Surrogate-model predictions

{"formula": "diamond cubic Si", "case": "1NN complex of Ag on the Si sublattice with the Li interstitial", "xc": "surrogate HSE06", "binding energy (positive if they attract) (between neutral defects) [eV]": 1.2}
{"formula": "4H-SiC", "case": "Te_Si-N_i complex", "xc": "estimated HSE06", "E_B (neutral) [eV]": 1.22}
{"formula": "wurtzite GaN", "case": "Cu on Ga's site next to Zn on Ga's site", "xc": "estimated HSE06", "stabilization energy of the pair in Cu_Ga(-1) + Zn_Ga(-1) → Cu_Ga–Zn_Ga(-2) [eV]": -0.26}
{"formula": "monoclinic HfO2", "case": "Mn_i interstitial beside iodine in place of one oxygen atom", "xc": "ML-predicted HSE06", "pair binding energy at total charge -2 [eV]": 0.62}
{"formula": "alpha-Al2O3", "sg": "R-3c", "case": "O interstitial next to Mn substituting for Al", "xc": "ML-predicted HSE06", "defect-pair binding energy for Mn_Al(0) + O_i(0) → Mn_Al–O_i(0) [eV]": 0.84}
{"formula": "wurtzite AlN", "case": "nearest-neighbor pair of a N_i interstitial and niobium replacing an aluminum atom", "xc": "ML-estimated HSE06", "energy lowering upon pairing, Nb_Al(0) + N_i(-3) → Nb_Al–N_i(-3) [eV]": 1.74}